Within ML-r2SCAN, quasi-harmonic to first order, rhodium monosulfide in P6_3/mmc, no. 194 is found to have a mean linear thermal expansion coefficient at 300 K from r2SCAN of 11 ×10⁻⁶ K⁻¹. Within ML-r2SCAN, quasi-harmonic to first order, Zr2Mn2Ga4O15 in P-1, no. 2 is found to have a mean linear thermal expansion coefficient at 300 K from r2SCAN of 6 ×10⁻⁶ K⁻¹. Within ML-r2SCAN, Nb2AlC in P63/mmc is found to have an αV/3 at 300 K of 6 ×10⁻⁶ K⁻¹. Within ML-r2SCAN, quasi-harmonic to first order, Fe3Al in Fm-3m is found to have a mean linear thermal expansion coefficient at 300 K from r2SCAN of 13 ×10⁻⁶ K⁻¹. Within ML-r2SCAN, quasi-harmonic to first order, Ta2RuPtSn2 in I-42d, no. 122 is found to have a mean linear thermal expansion coefficient at 300 K from r2SCAN of 6 ×10⁻⁶ K⁻¹. Within ML-r2SCAN+rVV10, quasi-harmonic to first order, Ti2Ge in P63/mmc is found to have a mean linear thermal expansion coefficient at 300 K from r2SCAN of 9 ×10⁻⁶ K⁻¹. Within ML-r2SCAN, Ta5Ni4In4 in P3 is found to have an αV/3 at 300 K of 9 ×10⁻⁶ K⁻¹. Within ML-r2SCAN, quasi-harmonic to first order, Pd2C in Cmcm, no. 63 is found to have a mean linear thermal expansion coefficient at 300 K from r2SCAN of 9 ×10⁻⁶ K⁻¹.